Source of all values: a machine-learned model estimating the named method's output, not calculations or measurements. Some random noise has been added.

The ML-HSE06 neutral-interstitial binding energy for the complex formed when a single silver interstitial joins the vacancy-dopant cluster As3V in diamond-cubic Ge is 2.55 eV.
The pair binding energy for neutral defects (energy cost of separating the pair) for Cl on As's site next to interstitial Ta in cubic BAs (F-43m), according to ML-HSE06, is about 1.72 eV.
We report the ML-HSE06 complex binding energy (neutral defects, isolated defects minus complex) for Au on B's site next to Ti on B's site in BN (F-43m) as 4.2 eV.
This section concerns the Mo (110)/AlPO4 (10-12) (berlinite structure) interface with hydrogen impurities at 1.0e15 cm⁻² (remark: this method failed a lab check: a work of adhesion's change between two substrates), whose relaxed separation energy per unit area in ML-r2SCAN+rVV10 is 0.9 J/m2.
Using ML-HSE06, we find that the binding energy (neutral pair from neutral constituents, positive means attraction) for the Zr–Mn complex (Zr_i–Mn_i) in zinc-blende SiGe (F-43m, ordered arrangement of the alloy atoms) is about 1.5 eV.
The short answer is that the ML-r2SCAN segregation energy (dopant energy at the best interface site minus that inside the semiconductor) for the Cr3Si/Si (001) interface with zinc on a host lattice site (remark: an idealized interface) is -2.0 eV.
